| formula | space group | method | imaginary part of the dielectric constant due to interband transitions at 1.5 eV |
|---|---|---|---|
| Fe3GeSi3 | Pmma | ML-DFT-r2SCAN | 17 |
| Ba2Ca15La9Pb4 | Cmmm | ML-DFT-r2SCAN | 21 |
| Au2Zn2Ga | C2/m | ML-DFT-r2SCAN | 26 |
| Y4RuZn | C2/c | ML-DFT-r2SCAN | 21 |
| Er4Sc6Al5Ge5 | P42/mmc | ML-DFT-r2SCAN | 22 |
| Ir2Sn3Ti3 | P-62m | ML-DFT-r2SCAN | 34 |
| Si2OsB2 | P4/mnc | ML-DFT-r2SCAN | 10 |
| As4Cd4Sn | Cm | ML-r2SCAN+rVV10 | 8 |
| SbSn5Te5 | C2/m | ML-r2SCAN+rVV10 | 55 |
| AgBa5In4 | P4/mmm | ML-DFT-r2SCAN | 16 |
| Au4CeGa2Ge2Sr | R-3m | ML-DFT-r2SCAN | 22 |
| Ge2In2Nd | I4/mmm | ML-DFT-r2SCAN | 34 |